# Properties predicted by machine learning (not first-principles results)

formula, space group, method, refractive index at long wavelengths
Mn3V2At3PbBr9, Pc, ML-r²SCAN+U+rVV10 shifted to the HSE06 gap, 2.12
Mo8Sr3BaN16, #1, ML-r²SCAN+U shifted to the HSE06 gap, 3.10
BiAc2K3S6, #12, ML-r²SCAN shifted to the HSE06 gap + SOC, 2.31
DySBr, #59, ML-r²SCAN+rVV10 shifted to the HSE06 gap, 2.12
Na2U3Al2Sb2I4O28, P-1, ML-r²SCAN shifted to the HSE06 gap + SOC, 1.96
WCu4Na3O13, #12, ML-r²SCAN shifted to the HSE06 gap, 2.40
Li6SnGeSb6Te14, R3, ML-r²SCAN shifted to the HSE06 gap, 4.40
TaRbS2, #194, ML-r²SCAN shifted to the HSE06 gap, 3.10
MgRbBO3, #14, ML-r²SCAN shifted to the HSE06 gap, 1.567
AcHgPO, P4/nmm, ML-r²SCAN shifted to the HSE06 gap, 3.11
Pb2BO3Br, #150, ML-r²SCAN shifted to the HSE06 gap + SOC, 2.02
Mg8Si3Ge, Pm-3m, ML-r²SCAN shifted to the HSE06 gap, 3.63
RbSbH2Cl8, I-42d, ML-r²SCAN+rVV10 shifted to the HSE06 gap, 1.72
LuAgF4, #14, ML-r²SCAN+U shifted to the HSE06 gap, 1.584
TmHO, #14, ML-r²SCAN shifted to the HSE06 gap, 2.04
C10H12CaN3Te6, #2, ML-r²SCAN+rVV10 shifted to the HSE06 gap, 2.60
MnZnBr4, #20, ML-r²SCAN+U+rVV10 shifted to the HSE06 gap, 1.89
Sr6As3N, #148, ML-r²SCAN+rVV10 shifted to the HSE06 gap, 2.58
InOF, #129, ML-r²SCAN shifted to the HSE06 gap, 1.83
MnAlBO5, Pnma, ML-r²SCAN+U shifted to the HSE06 gap, 2.13
KSrNpO4, Cmm2, ML-r²SCAN shifted to the HSE06 gap, 1.87
Cu6CrZn3O16, #186, ML-r²SCAN+U shifted to the HSE06 gap, 2.90
SnMg2Cl6, #162, ML-r²SCAN+rVV10 shifted to the HSE06 gap, 1.88
Cd2BaSb2, #164, ML-r²SCAN+rVV10 shifted to the HSE06 gap, 3.62